# Estimates from a network trained on simulations for possibly hypothetical materials (not calculations)

With ML-DFT (r2SCAN), we obtain for the W_Zr + Zr_W antisite pair in α-zirconium tungstate (charge: 0) an antisite pair formation energy (nearby sites) of 2.77 eV.